ML estimates for possibly hypothetical materials (not calculations)

Calculations on a neutral vacant N site in Al4N5Sc (space group C2/m, No. 12) (N-rich limit) with ML-r²SCAN yield a formation energy of 4.66 eV. Calculations on a neutral vacant Se site in BaSe (space group Fm-3m, No. 225) (Se-rich limit) with ML-r²SCAN yield a formation energy of 4.98 eV. Calculations on a neutral vacant Rh site in RhV5W4 (space group P4/mmm, No. 123) (Rh-rich limit) with ML-r²SCAN yield a formation energy of 2.76 eV. Calculations on a neutral vacant F site in AgF4Sr (space group C2/m, No. 12) (F-rich limit) with ML-r²SCAN yield a formation energy of 2.63 eV. With ML-r²SCAN, we obtain for a neutral vacant Ba site in AuBa2NNi (space group P4/mmm, No. 123) (Ba-rich limit) a formation energy of 2.11 eV. Calculations on a neutral vacant Bi site in Ba5Bi3 (space group Pnma, No. 62) (Bi-rich limit) with ML-r²SCAN yield a formation energy of 3.31 eV. Calculations on a neutral vacant Se site in MnSe5 (space group Cmcm, No. 63) (Se-rich limit) with ML-r2SCAN+rVV10 yield a formation energy of 0.62 eV. Calculations on a neutral vacant Cu site in BaCu2S4Sn (space group Cm, No. 8) (Cu-rich limit) with ML-r²SCAN yield a formation energy of 0.33 eV. Calculations on a neutral vacant Zr site in CoGa3Mg3Sb4Zr (space group R3m, No. 160) (Zr-rich limit) with ML-r²SCAN yield a formation energy of 2.36 eV. Calculations on a neutral vacant Au site in AgAu2Ga (space group P4/mmm, No. 123) (Au-rich limit) with ML-r²SCAN yield a formation energy of 0.31 eV. With ML-r2SCAN+rVV10, we obtain for a neutral vacant S site in C30H44S4 (space group P-1, No. 2) (S-rich limit) a formation energy of 0.87 eV. With ML-r²SCAN, we obtain for a neutral vacant P site in AgPPd5 (space group P4/mmm, No. 123) (P-rich limit) a formation energy of 3.43 eV. Calculations on a neutral vacant O site in MgO5Te2 (space group Pbcn, No. 60) (O-rich limit) with ML-HSE06 yield a formation energy of 2.77 eV. Calculations on a neutral N vacancy in Sr6GaAsN2 (space group P42/mnm) (N-rich) with ML-r²SCAN yield a formation energy of 1.16 eV. Calculations on a neutral vacant I site in BiIMgSr (space group P3m1, No. 156) (I-rich limit) with ML-r2SCAN+rVV10 yield a formation energy of 3.60 eV. Calculations on a neutral vacant vanadium site in N4OV3 (space group Pm-3m, No. 221) (V-rich limit) with ML-r²SCAN yield a formation energy of 4.36 eV.